Neither calculated nor measured, every value below is a machine-learned model's estimate of what the named method would find. Some random noise has been added.

Note on the 1NN complex of the B interstitial with a single Zr interstitial in SiGe (F-43m): pair binding strength (energy by which the neutral pair lies below its separate neutral constituents) with estimated HSE06 is 2.1 eV.
With exchange and correlation described by estimated HSE06, the defect binding energy (pair and separate parts all uncharged, positive means bound) for the Sn-on-B substitution paired with one P atom in place of a host B atom at nearest-neighbour distance in cubic BN is 0.61 eV.
In this work, the defect-pair binding energy for substitutional Cl on the F site with As substituting for F as its nearest neighbour in CaF2 (remark: all defects neutral) at the estimated HSE06 level is 0.3 eV.
With the estimated HSE06 functional, the pair dissociation energy (energy needed to split the neutral pair into isolated neutral defects) for Cr at an interstitial site as a nearest neighbour of one Cu atom in place of a host Al atom in zinc-blende AlAs works out to about 2.7 eV.
Evaluating the film-substrate work of separation (including relaxation, with the impurity remaining on the surface where it is more stable) for the Re(0001)/Pb-ended PbTiO3(100) (tetragonal perovskite structure) boundary decorated with 10.7 atoms of Cr per square nanometre (remark: this method failed a lab check: a work of adhesion's change between two substrates) with estimated r2SCAN+rVV10 gives about 2.9 J/m2.
Property: pairing energy (isolated neutral defects minus neutral pair, positive if bound); system: the first-neighbour pair formed by the S_O substitutional defect and one Na atom in an interstitial position in α-Al2O3; estimated HSE06 value: 0.25 eV.
For reference, the estimated r2SCAN best-site segregation energy (interface minus semiconductor interior) for one Ti atom in an interstitial position at the interface that Si(110) forms with Al (remark: an idealized interface) is -1.9 eV.
Checked the estimated r2SCAN energy of segregation (dopant at the optimal interface site minus dopant in the semiconductor) for an extra N atom between lattice sites at the buried interface of LaCu2-covered Si(001) (remark: an idealized interface) and got -2.4 eV.
With the estimated r2SCAN+rVV10 functional, the relaxed adhesion energy (work per area to split the interface, minimized over which surface keeps the impurity) for the Au(111)/YOF(0001) (rhombohedral oxyfluoride structure) boundary decorated with B impurities at 4.0e14 cm⁻² (remark: this method failed a lab check: a work of adhesion's change between two substrates) works out to 0.7 J/m².
Note on Pd at an interstitial site at the buried interface of amorphous HfTiO4-covered Si(001) (remark: an idealized interface; a learned potential made the glass): interfacial segregation energy with estimated r2SCAN is about -0.19 eV.
